Task: estimate the ML-r²SCAN result for monoclinic Rb2SrIn4Si4Pt2 (space group C2/m).
Answer: G 22 GPa

Task: estimate the ML-r²SCAN result for orthorhombic HfAlVB9Ir4 (space group Cmmm).
Answer: G 138 GPa

Q: What does ML-r²SCAN give for monoclinic Hf2Sr3Na4BaS10 (space group C2/m)?
A: The G is 29 GPa.

Q: What does ML-r²SCAN give for KTcO4 (space group I41/a)?
A: The G is 12 GPa.

Task: estimate the ML-r2SCAN+rVV10 result for triclinic GeTeSe (space group P1).
Answer: G 12 GPa

Task: estimate the ML-r²SCAN result for trigonal Ag2PtMoTe6 (silver platinum molybdenum telluride) (space group P3).
Answer: G 15 GPa

Task: estimate the ML-r2SCAN+rVV10 result for rhombohedral MgIn2Sb2 (magnesium indium antimonide) (space group R-3m).
Answer: G 20 GPa

Q: What does ML-r²SCAN give for Y2Pd9Sb (space group P4/mmm)?
A: The G is 56 GPa.

Q: What does ML-GGA-PBEsol give for GeTi4N3 (space group P63/mmc)?
A: The G is 140 GPa.

Task: estimate the ML-r2SCAN+rVV10 result for Ge2TeSe3 (space group Pm).
Answer: G 16 GPa

Task: estimate the ML-r2SCAN+U result for triclinic SnCo3NbTeO12 (space group P1).
Answer: G 95 GPa

Task: estimate the ML-r²SCAN result for Nb7Ag2CO11 (space group R3m).
Answer: G 64 GPa